Predictions of a model fitted to DFT for materials that may not exist (not simulated directly)

ML-DFT (r2SCAN) run on BaPdZrS3(001) in Cmcm, no. 63 finished: mean of the two principal surface stresses (tension positive) = 0.18 N/m
ML-DFT (r2SCAN) run on K3Np3SnF20 in P-1 finished: band center of the strongest IR absorption = 445 cm^-1
ML-DFT (r2SCAN) run on Ti3Rh3C in Fd-3m, no. 227 finished: DOS at the Fermi level = 0.76 per eV per atom
ML-r2SCAN+rVV10 run on tetragonal TaTe4(100) on a hexagonal C(0001) substrate finished: ΔΦ (TaTe4 relative to C) = 0.53 eV
ML-DFT (r2SCAN) run on Mn2Zn2FePd3Rh2 in Cm, no. 8 finished: net magnetic moment μ = 0.000 Bohr magnetons per atom
ML-r2SCAN+rVV10 run on pyrochlore Gd2Ti2O7(110) on a rhombohedral BiI3(0001) substrate finished: interface dipole potential = -0.11 eV
ML-DFT (r2SCAN) run on Hf6Al9CrRu2 in Cmc2_1, no. 36 finished: optical reflectivity R at 450 nm = 50.0 %
ML-DFT (r2SCAN) run on Zr3Zn6In18Co6B2C3 in P4/mmm, no. 123 finished: solar-weighted absorptance of an optically thick sample = 39.3 %
ML-DFT (r2SCAN) run on Ni2As3Te in C2/m finished: rms band velocity at the Fermi level = 4.87 ×10⁵ m/s
ML-hybrid DFT (HSE06) run on K2YF5 in Pnma, no. 62 finished: estimated fundamental gap including spin–orbit effects = 9.03 eV
ML-DFT (r2SCAN) run on C15 ZrIr2 finished: unscreened intraband plasma energy = 3.44 eV
ML-DFT (r2SCAN) run on In3S in I-4, no. 82 finished: Fermi-level density of states = 0.284 per eV per atom
ML-r2SCAN+U shifted to the HSE06 gap run on LiGeTmO3 in P1, no. 1 finished: refractive index n (λ → ∞) = 2.05
ML-r2SCAN+rVV10 run on Pt3Sn(111)/MnP-type IrSi(011) interface (remark: this method failed a lab check) finished: contact angle = 34 deg
ML-r2SCAN shifted to the HSE06 gap run on RbPtIO6 in P312, no. 149 finished: ideal solar conversion efficiency of a 0.5 micron thick PV cell without phonon-assisted absorption = 0.0 %
ML-r2SCAN with HSE06 band edges run on MgBe3S4 in R3m, Mg on S's site, in the growth that favours it most (remark: further charges may be stable) finished: energy of formation for net charge 0 with the electron chemical potential at the VBM = 3.55 eV
ML-r2SCAN shifted to the HSE06 gap run on ScIn2GaSi2O10 in P21 finished: α_direct at λ = 589 nm = 0.0 per μm
ML-DFT (r2SCAN) run on Zr3Cu2AgP3 in P4/mmm, no. 123 finished: position of the reflectivity dip = 536 nm
ML-DFT (r2SCAN) run on Sr2PdSn in P4/mmm, no. 123 finished: Fermi-level density of states = 0.448 per eV per atom
ML-r2SCAN+SOC run on Ca6BiSb2As in R3 finished: energy separation of the spin-split valence bands = 3.96 meV
ML-DFT (r2SCAN) run on La21Al2Sn4Ge5 in I-43m, no. 217 finished: optical reflectivity R at 650 nm = 53.3 %
ML-DFT (r2SCAN) run on BaC2B2O8 in Pnma, no. 62, at 300 K finished: phonon thermal conductivity for a grain size of 100 nm = 2.14 W/m-K
ML-HSE06+SOC run on In0.625Al0.375As/In0.125Al0.6875Ga0.1875Sb on GaSb(001) finished: estimated band gap Eg of In0.125Al0.6875Ga0.1875Sb = 1.27 eV
ML-DFT (r2SCAN) run on Sc6Zn2BAsO15 in I4_1/acd, no. 142 finished: hole DOS mass mdh = 7.2 m0